Within ML-r2SCAN, orthorhombic ordered Mg0.7Zn0.3O in Pmmm is found to have a bulk modulus of 171 GPa.

monoclinic sodium calcium molybdenum oxide (Na3Ca2MoO6) in C2/m was studied in ML-r2SCAN+U, where its bulk modulus equals 88 GPa.